Formula, Symmetry, Theory, Result
CsGaPo2, C2/c, ML-HSE06, estimated band gap 1.54 eV
orthorhombic CaLu₂O₄, Pnma, ML-r2SCAN, mean κ_lat at 300 K with no phonon–isotope scattering (r2SCAN phonon BTE) 3.3 W/m·K